We used a machine-learned model to estimate what the named method would give for every value below; these are not calculations or measurements. Some random noise has been added.

We report the estimated r2SCAN+rVV10 relaxed work of separation (cost per unit area of detaching the film, with the impurity on the more favourable face) for the Ti (0001)/BaO-ended BaZrO₃ (001) (cubic perovskite structure) boundary decorated with oxygen impurities at 1.1e15 cm⁻² (remark: this method failed a lab check: a work of adhesion's change between two substrates) as 1.6 J/m².
Method: estimated r²SCAN; property: impurity-modified work of separation; structure: a layer of Sb (0001) on a substrate of GaN (112̄0) (wurtzite structure) with sulfur at 1.14 monolayer coverage sandwiched between them (remark: not checked against measurements); value: about 0.13 J/m².
For the Bi (0001)/Mo₂C (111) (ζ-Fe2N structure) interface after the addition of hydrogen impurities at 4.1e14 cm⁻² (remark: this method has passed no lab check, and failed one on pairs that react), we find the estimated r2SCAN+rVV10 interfacial work of separation to be 1.26 J/m².
System: Al (111) deposited over zirconium at 0.43 monolayer coverage on Si₃N₄ (101̄0) (β-silicon nitride structure) (remark: not checked against measurements); functional: estimated r²SCAN; impurity-modified work of separation: 3.02 J/m².
